Estimates from a network trained on simulations for materials that may not exist (not first-principles results).

When Pt2RhAl (space group Fmmm) is calculated with ML-r2SCAN, the Re εr at 633 nm wavelength is -0.2.

When Ti4WY3 (space group P4/mmm) is calculated with ML-r2SCAN, the Re εr at 633 nm wavelength is -0.6.

We ran ML-r2SCAN on ZrRuPtZn (space group I-4m2) and found that its Re εr at 633 nm wavelength is 3.9.

When BaScGe (space group P4/nmm) is calculated with ML-r2SCAN, the Re εr at 633 nm wavelength is 10.2.